Estimates, from a fitted model

Columns: ML-estimated volume per atom V₀ [Å^3]; ML-estimated thermal conductivity λ [W/(m K)]; ML-estimated hardness [GPa]
ScAsS₄ 23.0 2.7 2.09
CeNi₂Al₈ 16.76 24 5.6
Tl₂Ga₄O₇ 15.27 2.3 3.89
In₁₅Ga₂SbP₁₆ 25.2 10 4.84
RuTbSi 18.48 12 7.9
LiCuPO₄ 10.32 3.8 6.9
Sc₄PtGe (F4̄3m) 20.3 1.9 6.3
CsMo3Br9 (P-3) 30.0 0.9 1.10